Q: What does ML-HSE06 + spin-orbit coupling give for an Al0.9375Ga0.0625As0.625Sb0.375/AlxGa1−xSb (x = 0.9375) heterostructure (substrate: In0.9375Al0.0625As(001)) (remark: this method failed a lab check)?
A: The electron barrier from the first layer into the second is 0.36 eV.

Task: estimate the ML-HSE06 + spin-orbit coupling result for Ge/Si0.5Ge0.375Sn0.125 on Si0.25Ge0.75(110) (remark: this method failed a lab check).
Answer: electron barrier from the first layer into the second -0.20 eV

Task: estimate the ML-HSE06 + spin-orbit coupling result for In0.9375Ga0.0625As/In0.5625Al0.4375As0.125P0.875 on InP(001) (remark: this method failed a lab check).
Answer: electron barrier from the first layer into the second 0.94 eV

Task: estimate the ML-HSE06 + spin-orbit coupling result for Al0.5625Ga0.4375As0.375P0.625/In0.8125Al0.1875P on GaP(001) (remark: this method failed a lab check).
Answer: electron barrier from the first layer into the second -0.06 eV

Task: estimate the ML-HSE06 + spin-orbit coupling result for an AlxGa1−xP (x = 0.0625)/AlP heterostructure (substrate: GaAs(001)) (remark: this method failed a lab check).
Answer: electron barrier from the first layer into the second -0.33 eV

Task: estimate the ML-HSE06 + spin-orbit coupling result for Hg0.4375Zn0.1875Mg0.375S/Hg0.125Zn0.875Se on GaAs(001) (remark: this method failed a lab check).
Answer: electron barrier from the first layer into the second 0.49 eV

Q: What does ML-HSE06 + spin-orbit coupling give for an InAs1−xPx (x = 0.125)/CdxMg1−xS (x = 0.6875) heterostructure (substrate: InP(110)) (remark: this method failed a lab check)?
A: The electron barrier from the first layer into the second is 0.38 eV.

Q: What does ML-HSE06 + spin-orbit coupling give for an In0.5Ga0.5As0.4375P0.5625/AlAs1−xPx (x = 0.125) heterostructure (substrate: GaAs0.4375P0.5625(001)) (remark: this method failed a lab check)?
A: The electron barrier from the first layer into the second is -0.10 eV.

Q: What does ML-HSE06 + spin-orbit coupling give for In0.0625Al0.75Ga0.1875N/Al0.9375Ga0.0625N on Al0.3125Ga0.6875N(0001) (remark: this method failed a lab check)?
A: The electron barrier from the first layer into the second is 0.58 eV.

Q: What does ML-HSE06 + spin-orbit coupling give for an In0.0625Al0.875Ga0.0625N/GaN heterostructure (substrate: GaN(0001)) (remark: this method failed a lab check)?
A: The electron barrier from the first layer into the second is -0.89 eV.

Q: What does ML-HSE06 + spin-orbit coupling give for an InxAl1−xAs (x = 0.5625)/InxGa1−xAs (x = 0.625) heterostructure (substrate: GaAs0.1875Sb0.8125(110)) (remark: this method failed a lab check)?
A: The electron barrier from the first layer into the second is -0.46 eV.

Q: What does ML-HSE06 + spin-orbit coupling give for a CdSe/ZnxCd1−xS (x = 0.375) heterostructure (substrate: In0.5625Ga0.4375As(001)) (remark: this method failed a lab check)?
A: The electron barrier from the first layer into the second is 0.39 eV.

Task: estimate the ML-HSE06 + spin-orbit coupling result for an In0.375Ga0.625As0.125Sb0.875/In0.625Ga0.375As0.5P0.5 heterostructure (substrate: InP(001)) (remark: this method failed a lab check).
Answer: electron barrier from the first layer into the second -0.40 eV

Task: estimate the ML-HSE06 + spin-orbit coupling result for a Ge/InP heterostructure (substrate: InP(001)) (remark: this method failed a lab check).
Answer: electron barrier from the first layer into the second 0.20 eV

Q: What does ML-HSE06 + spin-orbit coupling give for an Al0.875Ga0.125As0.4375P0.5625/AlxGa1−xAs (x = 0.3125) heterostructure (substrate: In0.125Ga0.875P(001)) (remark: this method failed a lab check)?
A: The electron barrier from the first layer into the second is 0.41 eV.

Q: What does ML-HSE06 + spin-orbit coupling give for an AlxGa1−xN (x = 0.1875)/GaAs1−xSbx (x = 0.25) heterostructure (substrate: AlAs0.375P0.625(001)) (remark: this method failed a lab check)?
A: The electron barrier from the first layer into the second is -0.16 eV.

Q: What does ML-HSE06 + spin-orbit coupling give for a HgxZn1−xSe (x = 0.0625)/InxAl1−xAs (x = 0.3125) heterostructure (substrate: In0.125Al0.875As(001)) (remark: this method failed a lab check)?
A: The electron barrier from the first layer into the second is 0.42 eV.

Q: What does ML-HSE06 + spin-orbit coupling give for a Si1−xGex (x = 0.8125)/GaAs heterostructure (substrate: Ge(001)) (remark: this method failed a lab check)?
A: The electron barrier from the first layer into the second is -0.03 eV.

Q: What does ML-HSE06 + spin-orbit coupling give for an In0.25Al0.75As0.1875P0.8125/Si1−xSnx (x = 0.125) heterostructure (substrate: Ge(110)) (remark: this method failed a lab check)?
A: The electron barrier from the first layer into the second is -0.29 eV.

Q: What does ML-HSE06 + spin-orbit coupling give for In0.4375Al0.1875Ga0.375P/Al0.5Ga0.5As0.375Sb0.625 on In0.75Al0.25As(001) (remark: this method failed a lab check)?
A: The electron barrier from the first layer into the second is 0.44 eV.

Task: estimate the ML-HSE06 + spin-orbit coupling result for an In0.4375Al0.5Ga0.0625P/GaAs heterostructure (substrate: GaAs(001)) (remark: this method failed a lab check).
Answer: electron barrier from the first layer into the second -0.11 eV

Q: What does ML-HSE06 + spin-orbit coupling give for an InP/ZnS1−xSex (x = 0.625) heterostructure (substrate: GaAs(110)) (remark: this method failed a lab check)?
A: The electron barrier from the first layer into the second is 0.20 eV.

Task: estimate the ML-HSE06 + spin-orbit coupling result for In0.5625Al0.4375As/In0.1875Al0.5Ga0.3125P0.1875Sb0.8125 on GaAs(001) (remark: this method failed a lab check).
Answer: electron barrier from the first layer into the second 0.08 eV

Task: estimate the ML-HSE06 + spin-orbit coupling result for CdS0.8125Se0.1875/GaAs0.5625Sb0.4375 on Al0.75Ga0.25Sb(001) (remark: this method failed a lab check).
Answer: electron barrier from the first layer into the second 0.08 eV

Q: What does ML-HSE06 + spin-orbit coupling give for Zn0.375Cd0.625Se/Cd0.875Mg0.125Se on ZnTe(001) (remark: this method failed a lab check)?
A: The electron barrier from the first layer into the second is -0.05 eV.

Task: estimate the ML-HSE06 + spin-orbit coupling result for a GaAs/In0.3125Al0.4375Ga0.25As0.5Sb0.5 heterostructure (substrate: Al0.5Ga0.5As0.75Sb0.25(001)) (remark: this method failed a lab check).
Answer: electron barrier from the first layer into the second 0.44 eV

Task: estimate the ML-HSE06 + spin-orbit coupling result for In0.125Ga0.875P/Al0.25Ga0.75As0.25P0.75 on Al0.75Ga0.25As(110) (remark: this method failed a lab check).
Answer: electron barrier from the first layer into the second 0.03 eV

Q: What does ML-HSE06 + spin-orbit coupling give for a GaAs1−xSbx (x = 0.4375)/Al0.25Ga0.75As0.6875Sb0.3125 heterostructure (substrate: Al0.9375Ga0.0625As(001)) (remark: this method failed a lab check)?
A: The electron barrier from the first layer into the second is 0.12 eV.

Q: What does ML-HSE06 + spin-orbit coupling give for In0.125Al0.875As/Hg0.4375Zn0.5Mg0.0625Se0.8125Te0.1875 on GaAs0.5Sb0.5(001) (remark: this method failed a lab check)?
A: The electron barrier from the first layer into the second is -0.92 eV.

Q: What does ML-HSE06 + spin-orbit coupling give for an In0.25Ga0.75As0.125Sb0.875/ZnxMg1−xSe (x = 0.125) heterostructure (substrate: In0.125Al0.875Sb(001)) (remark: this method failed a lab check)?
A: The electron barrier from the first layer into the second is 0.55 eV.

Q: What does ML-HSE06 + spin-orbit coupling give for Al0.1875Ga0.8125As/In0.5Ga0.5As on In0.1875Al0.8125P(001) (remark: this method failed a lab check)?
A: The electron barrier from the first layer into the second is -0.50 eV.

Q: What does ML-HSE06 + spin-orbit coupling give for an Al0.875Ga0.125As0.5625P0.4375/AlP1−xSbx (x = 0.3125) heterostructure (substrate: GaP(001)) (remark: this method failed a lab check)?
A: The electron barrier from the first layer into the second is -0.17 eV.